Surrogate-model predictions

The hydrogen–copper complex (H_i–Cu_i) in 4H-SiC was studied in surrogate HSE06 hybrid DFT, where its binding energy of the complex (positive if bound) for (Cu_i-H_i)•• from Cu_i• + H_i• equals -0.07 eV.
Within ML-HSE06 hybrid DFT, the vacancy–vacancy complex (VZr–VO) in monoclinic ZrO2 (space group P2_1/c, monoclinic) is found to have a binding energy of the complex (positive if bound) for neutral defects of 5.96 eV.
The hydrogen–copper complex (H_i–Cu_i) in monoclinic HfO2 was studied in ML-HSE06 hybrid DFT, where its binding energy of the complex (positive if bound) for (Cu_i-H_i)× from Cu_i• + H_i′ equals 0.84 eV.
The sodium–tungsten complex (Na_i–W_Al) in theta-Al2O3 was studied in ML-predicted HSE06 hybrid DFT, where its binding energy of the complex (positive if bound) for neutral defects equals 1.74 eV.
Within ML-HSE06 hybrid DFT, the potassium–zinc complex (K_i–Zn_Si) in alpha-quartz SiO2 is found to have a binding energy of the complex (positive if bound) for neutral defects of 7.47 eV.
The sodium–beryllium complex (Na_i–Be_i) in diamond cubic Si was studied in ML-predicted HSE06 hybrid DFT, where its binding energy of the complex (positive if bound) for neutral defects equals 0.41 eV.
Within ML-estimated HSE06 hybrid DFT, the silicon–lanthanum complex (SiGa–LaGa) in zincblende GaAs (space group F-43m, cubic) is found to have a binding energy of the complex (positive if bound) for (La_Ga-Si_Ga)• from La_Ga× + Si_Ga• of 0.13 eV.
Within ML-predicted HSE06 hybrid DFT, the sodium–lithium complex (Na_i–Li_W) in 2H-WSe2 (space group P6_3/mmc, hexagonal) is found to have a binding energy of the complex (positive if bound) for (Li_W-Na_i)′′ from Li_W′′′ + Na_i• of 1.48 eV.
Within estimated HSE06 hybrid DFT, the copper–vacancy complex (Cu_i–V_N) in wurtzite GaN is found to have a binding energy of the complex (positive if bound) for (V_N-Cu_i)• from V_N× + Cu_i• of 1.47 eV.
Within ML-HSE06 hybrid DFT, the iron–silicon complex (Fe_i–Si_In) in zincblende InP (space group F-43m, cubic) is found to have a binding energy of the complex (positive if bound) for (Si_In-Fe_i)• from Si_In• + Fe_i× of 0.11 eV.
The fluorine–boron complex (F_i–B_Ge) in Ge-I was studied in estimated HSE06 hybrid DFT, where its binding energy of the complex (positive if bound) for (B_Ge-F_i)× from B_Ge′ + F_i• equals 0.72 eV.
The fluorine–carbon complex (FN–CB) in h-BN (space group P6_3/mmc, hexagonal) was studied in ML-predicted HSE06 hybrid DFT, where its binding energy of the complex (positive if bound) for Fermi energy at mid-gap equals 1.24 eV.